Ba7Ti10Al10Fe2Ni8 (P4/mmm) / ML-DFT-r2SCAN / phonon-limited resistivity at 300 K: 79 μΩ cm
DyAl2 (P6/mmm) / ML-DFT-r2SCAN / phonon-limited resistivity at 300 K: 21 μΩ cm